Surrogate-model predictions

Calculations on the interstitial Pd atom in the +2 charge state in La2O3 (hexagonal) with estimated HSE06 yield a long-range migration barrier of 1.52 eV.
Calculations on interstitially diffusing Au [+1] in zinc-blende ZnSe with estimated r2SCAN yield a kinetic barrier to long-range diffusion of 0.49 eV.
With surrogate r2SCAN, we obtain for iodine migration by the vacancy mechanism in LiTaO3 (space group R3c) (rhombohedral, on O's site, paired with a vacancy of O, charge +3) a long-range migration barrier of 2.57 eV.
With estimated r2SCAN, we obtain for diffusing Br interstitials, q = +3 in hafnon, HfSiO4 a migration barrier of 1.23 eV.
Calculations on Na migration by the vacancy mechanism in TaN (space group P-6m2) (WC-type, on N's site, paired with a vacancy of N) with surrogate r2SCAN yield a migration barrier of 4.37 eV.
With estimated r2SCAN, we obtain for Si migration by the vacancy mechanism in Ge (space group Fd-3m) (diamond-cubic, on Ge's site, paired with a vacancy of Ge, charge +2) a migration barrier of 1.16 eV.
Calculations on Si-site Pt with an adjacent Si vacancy in C54 TiSi2 with ML-estimated r2SCAN yield an activation energy for migration of 1.48 eV.
With surrogate r2SCAN, we obtain for migration of interstitial As in SnO (space group P4/nmm) (tetragonal, charge -1) a migration barrier of 0.93 eV.